These calculated values have been blurred a little, so none is exact

When vacancy-mediated antimony diffusion on the silicon sublattice in elemental silicon (Si) (-1 charge state) is calculated with approximate HSE, the migration barrier (in all three dimensions) is 1.43 eV. We ran approximate HSE on a complex of titanium at the gallium position and carbon at the oxygen position in beta-gallium sesquioxide and found that its transition level above valence band (+1/-1) is 3.54 eV. We ran approximate HSE on Si on B's site next to a vacancy of N in h-BN in P63/mmc and found that its transition level above valence band (+2/+1) is 1.24 eV. When Cl on O's site next to interstitial H in Cu2O in Pn-3m is calculated with approximate HSE (remark: the host may rearrange around Cl_O(-1); the host may rearrange around H_i(-1)), the binding energy (positive if they attract) (Cl_O(-1) + H_i(-1) → Cl_O–H_i(-2)) is 0.47 eV. We ran approximate HSE on a complex of an indium vacancy and tungsten at the indium position in indium gallium zinc oxide (InGaZnO4) in P2/m (ordered alloy) and found that its transition level above valence band (+2/+1) is 0.12 eV. We ran approximate HSE on a complex of an oxygen vacancy and strontium at the zirconium position in monoclinic zirconium(IV) oxide in P21/c (remark: the host may rearrange around Sr_Zr–v_O(+2)) and found that its transition level above valence band (+2/0) is 0.89 eV. We ran approximate r²SCAN on interstitial argon (Ar_i) diffusion in gallium(III) antimonide (GaSb) (neutral) and found that its migration barrier (in all three dimensions) is 1.31 eV. When vacancy-mediated aluminum diffusion on the zinc sublattice in zinc-blende ZnS (-1 charge state) is calculated with approximate r²SCAN, the migration barrier (in all three dimensions) is 1.92 eV. When calcium at the aluminum position in aluminium nitride (AlN) is calculated with approximate HSE, the transition level above valence band (+1/0) is 0.63 eV. We ran approximate HSE on silicon at the hafnium position in hafnium zirconate (HfZrO4) in Pc (ordered alloy) and found that its transition level above valence band (0/-1) is 4.76 eV. We ran approximate HSE on a complex of the oxygen interstitial and the fluorine interstitial in germanium (Ge) and found that its binding energy (positive if they attract) (between neutral defects) is 0.2 eV. When a complex of the hydrogen interstitial and gallium at the silicon position in alpha-quartz silicon(IV) oxide in P3221 is calculated with approximate HSE, the binding energy (positive if they attract) (Ga_Si(-1) + H_i(+1) → Ga_Si–H_i(0)) is 1.84 eV. When a complex of titanium at the hafnium position and nitrogen at the oxygen position in hafnium(IV) oxide (HfO2) in Pca21 is calculated with approximate HSE, the transition level above valence band (+3/+1) is 2 eV. We ran approximate HSE on a complex of the hydrogen interstitial and an aluminum vacancy in α-aluminum(III) oxide and found that its transition level above valence band (0/-1) is 1.42 eV. We ran approximate HSE on interstitial arsenic (As_i) diffusion in zinc monoselenide (ZnSe) (+1 charge state) and found that its migration barrier (in all three dimensions) is 0.62 eV. When a complex of oxygen at the carbon position and beryllium at the silicon position in 4H-carborundum in P63mc is calculated with approximate HSE, the binding energy (positive if they attract) (between neutral defects) is 6.34 eV. When Na on Sr's site next to a vacancy of O in tetragonal SrTiO3 in I4/mcm is calculated with approximate HSE (remark: sensitive to the host's soft mode; the perfect host can distort, which the reference lacks), the binding energy (positive if they attract) (between neutral defects) is 2.48 eV. When a complex of an oxygen vacancy and fluorine at the oxygen position in zircon-type ZrSiO4 is calculated with approximate HSE, the transition level above valence band (-1/-2) is 5.21 eV. We ran approximate HSE on Sc on Ga's site next to a vacancy of Ga in wurtzite GaN in P63mc (remark: Sc_Ga–v_Ga can rearrange into a lower defect) and found that its binding energy (positive if they attract) (Sc_Ga(0) + v_Ga(-3) → Sc_Ga–v_Ga(-3)) is -0.12 eV. We ran approximate HSE on a complex of phosphorus at the silicon position and arsenic at the silicon position in zinc-blende SiGe (ordered alloy) (remark: As_Si–P_Si can rearrange into a lower defect; P_Si(+1) can rearrange into a lower defect) and found that its binding energy (positive if they attract) (As_Si(+1) + P_Si(+1) → As_Si–P_Si(+2)) is -0.24 eV. When N on O's site next to Si on Al's site in rhombohedral LaAlO3 in R-3c is calculated with approximate HSE, the transition level above valence band (+1/0) is 1.24 eV. We ran approximate HSE on Al on Y's site next to Si on Y's site in cubic Y2O3 in Ia-3 and found that its binding energy (positive if they attract) (Al_Y(0) + Si_Y(-1) → Al_Y–Si_Y(-1)) is 0.23 eV. We ran approximate HSE on a complex of antisite phosphorus on the indium sublattice and nitrogen at the phosphorus position in indium monophosphide (InP) and found that its binding energy (positive if they attract) (Fermi level at mid-gap) is 0.34 eV. When Al on Si's site next to P on Si's site in HfSiO4 in I41/amd is calculated with approximate HSE (remark: Al_Si–P_Si(-4) has rearranged away from the named sites; some electrons of Al_Si–P_Si(-4) may be the host's own; some electrons of P_Si(-3) may be the host's own), the binding energy (positive if they attract) (Al_Si(-1) + P_Si(-3) → Al_Si–P_Si(-4)) is -1.15 eV. When a complex of the fluorine interstitial and zinc at the indium position in cubic diindium trioxide is calculated with approximate HSE (remark: Zn_In–F_i can rearrange into a lower defect), the transition level above valence band (-1/-2) is 1.35 eV. We ran approximate HSE on F on O's site next to Ta on Sn's site in rutile SnO2 in P42/mnm and found that its binding energy (positive if they attract) (Fermi level at mid-gap) is -0.23 eV. When interstitial manganese (Mn_i) diffusion in zinc monoxide (ZnO) (+2 charge state, unpaired electrons: 5) is calculated with approximate r²SCAN, the migration barrier (in all three dimensions) is 0.56 eV. We ran approximate HSE on La on Ca's site next to Na on Ca's site in CaF2 in Fm-3m and found that its transition level above valence band (0/-1) is 8.93 eV. When N on O's site next to Si on La's site in hexagonal La2O3 in P-3m1 is calculated with approximate HSE, the transition level above valence band (0/-2) is 4.38 eV. When a complex of a germanium vacancy and fluorine at the oxygen position in argutite (germanium(IV) oxide) is calculated with approximate HSE (remark: F_O–v_Ge can rearrange into a lower defect; v_Ge(-4) may not be converged; v_Ge can rearrange into a lower defect), the binding energy (positive if they attract) (Fermi level at the conduction band's bottom) is 2.49 eV.